Estimated by a model fitted to DFT

ML-predicted r2SCAN+rVV10 gives a Ru (10-10)/RbLuSe$_2$ (11-20) junction (remark: this method failed a lab check: work of separation) a work of separation of 1.51 J/m². ML-predicted r2SCAN+rVV10 gives a Nb$_3$Pt (100)/Rh (100) junction a work of separation of 5.9 J/m². ML-predicted r2SCAN+rVV10 gives a TaNi$_2$ (110)/WO$_3$ (001) junction (remark: this method failed a lab check: work of separation) a work of separation of 1.44 J/m². ML-predicted r2SCAN+rVV10 predicts that a ThN (100)/PdSe$_2$ (001) junction (remark: this method failed a lab check: work of separation) has a work of separation of 1.75 J/m². ML-predicted r2SCAN+rVV10 gives P4/mmm FePt(101) on R-3c AlF3(0001) (remark: this method failed a lab check: work of separation) a work of separation of 0.63 J/m². ML-predicted r2SCAN+rVV10 predicts that P-6m2 NbN(10-10) on Pm-3n Mo3Ge(110) has a work of separation of 3.53 J/m². ML-predicted r2SCAN+rVV10 gives P-6m2 ZrTe(10-11) on P63/mcm Hf5Ge3(0001) a work of separation of 2.39 J/m². ML-predicted r2SCAN+rVV10 predicts that a Nb$_3$B$_4$ (001)/NiSi (001) junction has a work of separation of 4.08 J/m². ML-predicted r2SCAN+rVV10 gives Fm-3m TaN(100) on R-3m CuInO2(11-20) (remark: this method failed a lab check: work of separation) a work of separation of 1.97 J/m². ML-predicted r2SCAN+rVV10 gives Cmcm Sr3Sn2O7(100) on P-43m Cu3TaSe4(100) a work of separation of 0.92 J/m². ML-predicted r2SCAN+rVV10 predicts that a B (11-20)/cubic ZrO$_2$ (110) junction has a work of separation of 2.73 J/m². ML-predicted r2SCAN+rVV10 gives Fm-3m GdSb(100) on Fm-3m BaS(100) (remark: this method failed a lab check: work of separation) a work of separation of 1.12 J/m². ML-predicted r2SCAN+rVV10 predicts that a Mo (110)/Hf$_5$Si$_3$ (10-10) junction has a work of separation of 5.32 J/m². ML-predicted r2SCAN+rVV10 gives a GdScO$_3$ (100)/KErTe$_2$ (10-14) junction a work of separation of 0.81 J/m². ML-predicted r2SCAN+rVV10 gives Ce (001) on a SiO$_2$ (111) (α-cristobalite structure) substrate (remark: this method failed a lab check: a work of adhesion's change between two substrates) a work of separation of 1.7 J/m². ML-predicted r2SCAN+rVV10 predicts that a Cu$_3$Au (100)/LaRhO$_3$ (100) junction (remark: this method failed a lab check: work of separation) has a work of separation of 2.5 J/m². ML-predicted r2SCAN+rVV10 gives an Al (110)/NbGe$_2$ (10-10) junction a work of separation of 2.56 J/m². ML-predicted r2SCAN+rVV10 gives a cubic NbN (100)/Ta$_2$Ni (211) junction a work of separation of 3.3 J/m². ML-predicted r2SCAN+rVV10 gives an IrF$_3$ (10-14)/Rb$_2$Te (110) junction a work of separation of 1.84 J/m². ML-predicted r2SCAN+rVV10 predicts that Pm-3m YbPd(111) on Fm-3m Co(110) has a work of separation of 2.71 J/m². ML-predicted r2SCAN+rVV10 gives P63/m Nb3S4(10-10) on Amm2 BaTiO3(010) (remark: this method failed a lab check: work of separation) a work of separation of 1.36 J/m². ML-predicted r2SCAN+rVV10 predicts that Fm-3m AcH2(111) on Fm-3m La(100) has a work of separation of 1.48 J/m². ML-predicted r2SCAN+rVV10 predicts that I4/mmm In(101) on Im-3m Mo(111) has a work of separation of 3.06 J/m². ML-predicted r2SCAN+rVV10 gives P63mc MoN(10-10) on Pnnm PtGe2(110) a work of separation of 1.91 J/m². ML-predicted r2SCAN+rVV10 predicts that Fm-3m TbTe(100) on P63/mmc Cd(10-10) has a work of separation of 0.81 J/m². ML-predicted r2SCAN+rVV10 gives a Fe (110)/TaAs$_2$ (10-1) junction a work of separation of 2.71 J/m². ML-predicted r2SCAN+rVV10 gives Cd (0001) on a TiSi (110) (FeB type) substrate (remark: this method has passed no lab check, and failed one on pairs that react) a work of separation of 1.43 J/m². ML-predicted r2SCAN+rVV10 gives a ZrIr$_3$ (100)/Zr$_5$Te$_4$ (110) junction a work of separation of 2.72 J/m². ML-predicted r2SCAN+rVV10 gives a SrGa$_4$ (101)/Ta$_3$B$_2$ (100) junction a work of separation of 3.48 J/m². ML-predicted r2SCAN+rVV10 gives a Ti$_2$O (0001)/Nb$_3$Sn (100) junction a work of separation of 3.95 J/m². ML-predicted r2SCAN+rVV10 predicts that an AuSn$_4$ (110)/hexagonal CdSe (10-10) junction (remark: this method failed a lab check: work of separation) has a work of separation of 0.58 J/m². ML-predicted r2SCAN+rVV10 gives P4/mmm FePd(001) on Cmcm ZrSi(010) a work of separation of 4.97 J/m².